Calculated results with some random noise added

monoclinic HfO2, vacancy of Hf next to a vacancy of O; approximate HSE06 (remark: the host may rearrange around v_Hf–v_O(0)); (0/-2) level measured from the valence band maximum: 1.77 eV
4H-SiC in P63mc, Cl in place of one C atom paired with Ga at a Si site; approximate HSE06; +1/0 level, VBM-referenced: 1.93 eV
alpha-quartz SiO2, nearest-neighbour configuration of Al substituting for Si and one Mg atom in place of a host Si atom; approximate HSE06; transition level above valence band (-1/-2): 3.92 eV
h-BN, interstitial H beside Mg at a B site; approximate HSE06; +1/0 thermodynamic level (from VBM): 0.82 eV
hexagonal La2O3, F_O-Sr_La pair; approximate HSE06; transition level for 0/-2 relative to the VBM: 5.3 eV
wurtzite GaN in P63mc, As_N-Fe_Ga complex; approximate HSE06; ε(+2/+1) − E_V: 0.06 eV
HfZrO4 in Pc, single Zr vacancy as a nearest neighbour of substitutional Ta on the Hf site, an ordered alloy; approximate HSE06 (remark: Ta_Hf–v_Zr can rearrange into a lower defect); -3/-4 level, VBM-referenced: 5.79 eV